Estimates for ideal, clean interfaces

With estimated r2SCAN+rVV10, we obtain for cubic LaAlO3(110)/cubic Ho2O3(110) a work of separation per unit area of 1.89 J/m². With estimated r2SCAN+rVV10, we obtain for fcc Cu(110)/tetragonal Y2Ge2O7(100) (remark: this method failed a lab check: work of separation) a work of separation per unit area of 1.05 J/m². Calculations on Ag(001) on CaZrO3(001) (orthorhombic perovskite structure) with estimated r2SCAN+rVV10 (remark: this method failed a lab check: a work of adhesion's change between two substrates) yield an interface separation energy of 0.78 J/m². With estimated r2SCAN+rVV10, we obtain for anti-PbCl2-type Cs2S(001)/loellingite FeAs2(010) a work of separation per unit area of 0.43 J/m². Calculations on cubic LaNi2(111)/hexagonal SrPd5(10-10) with estimated r2SCAN+rVV10 yield a work of separation per unit area of 4.03 J/m². With estimated r2SCAN+rVV10, we obtain for cubic Ag2O(100)/tetragonal Ba2ZrO4(001) a work of separation per unit area of 1.34 J/m². With estimated r2SCAN+rVV10, we obtain for bcc Li(110)/orthorhombic CsCuO(100) (remark: this method failed a lab check: work of separation) a work of separation per unit area of 0.73 J/m². Calculations on hexagonal LaGa2(10-12)/orthorhombic BaZnF4(010) with estimated r2SCAN+rVV10 (remark: this method failed a lab check: work of separation) yield a work of separation per unit area of 0.73 J/m².